| Crystal | Symmetry | System | Functional | Remark | Result |
|---|---|---|---|---|---|
| Ni2As | P-62m | - | ML-r²SCAN | - | estimated band gap 0.00 eV |
| Cu3TaS4 | P-43m | (100) surface, from the bulk band edges | ML-HSE | - | ionization potential 5.20 eV |
| monoclinic As3 C3 Ti4 W2 | C2/c | - | ML-r²SCAN | - | plasma frequency 2.77 eV |
| monoclinic B16 Be7 Cd1 O32 | C2/m | - | ML-r²SCAN | - | hole mass 5.8 m_e |
| cubic O2 Rb1 Rh1 | Fd3̄m | - | ML-r²SCAN | - | electron effective mass 1.48 m_e |
| junction between SrSnO₃ and BiGaO₃ on BiScO₃(001) | - | - | an ML model of a dielectric-dependent hybrid+SOC | this method failed a lab check | electron barrier from the first layer into the second 0.25 eV |
| In3Sc5O12 | R3m | - | ML-HSE06+D3 | without LO-TO splitting | highest zone-center phonon 723 cm-1 |
| amorphous Zn70Zr21In9 oxide | - | - | ML-r²SCAN+rVV10 | a learned potential made the glass | Young's modulus 101 GPa |